Mg2CdZn2Te5 (space group I-4m2), Cu on Zn's site, in the growth that favours it most by ML-r2SCAN+rVV10 with HSE06 band edges (remark: further charges may be stable) → formation energy (charge 0, Fermi level at VBM) 0.71 eV
RhP2 (space group P21/c), N on P's site, in the growth that favours it most by ML-r2SCAN with HSE06 band edges (remark: further charges may be stable) → formation energy (charge 0, Fermi level at VBM) 2.62 eV
PSbF2 (space group Cmc21), Sb vacancy, in the growth that favours it most by ML-r2SCAN+rVV10 with HSE06 band edges (remark: further charges may be stable) → formation energy (charge 0, Fermi level at VBM) 2.42 eV
MgAs4 (space group #92), Se at the As position (SeAs), in the growth that favours it most by ML-r2SCAN with HSE06 band edges (remark: further charges may be stable) → formation energy (charge 0, Fermi level at VBM) 1.67 eV
Zn2Ge2As3P (space group #5), N at the P position (NP), in the growth that favours it most by ML-r2SCAN with HSE06 band edges (remark: further charges may be stable) → formation energy (charge 0, Fermi level at VBM) 1.66 eV
ZnMoTeO6 (space group P21212), F on O's site, in the growth that favours it most by ML-r2SCAN+rVV10 with HSE06 band edges (remark: further charges may be stable) → formation energy (charge 0, Fermi level at VBM) 1.40 eV
Zn2V2O7 (space group C2/c), F on O's site, in the growth that favours it most by ML-r2SCAN with HSE06 band edges (remark: further charges may be stable) → formation energy (charge 0, Fermi level at VBM) 0.57 eV
Ag2CdGeTeSe3 (space group #8), missing Ag atom (VAg), in the growth that favours it most by ML-r2SCAN+rVV10 with HSE06 band edges (remark: further charges may be stable) → formation energy (charge 0, Fermi level at VBM) 0.47 eV
Ru3Al2Si3 (space group P-1), Dy on Ru's site, in the growth that favours it most by ML-r2SCAN with HSE06 band edges (remark: further charges may be stable) → formation energy (charge 0, Fermi level at VBM) 4.47 eV
YInS3 (space group #148), F at the S position (FS), in the growth that favours it most by ML-r2SCAN with HSE06 band edges (remark: further charges may be stable) → formation energy (charge 0, Fermi level at VBM) 1.65 eV
Ag2SnTe2S (space group Cmc21), Sn vacancy, in the growth that favours it most by ML-r2SCAN+rVV10 with HSE06 band edges (remark: further charges may be stable) → formation energy (charge 0, Fermi level at VBM) 1.09 eV
Hg4BeSe5 (space group I-4), Li on Hg's site, in the growth that favours it most by ML-r2SCAN+rVV10 with HSE06 band edges (remark: further charges may be stable) → formation energy (charge 0, Fermi level at VBM) 0.57 eV